Estimated by a model fitted to DFT

TaB₂ (0001) (P6/mmm) on a NbGa₃ (001) (I4/mmm) substrate by estimated r²SCAN+rVV10 → work of separation 4.92 J m-2
Pbcn AlTaO4(010) on F-43m ScAuSn(100) by estimated r²SCAN+rVV10 → work of separation 1.73 J m-2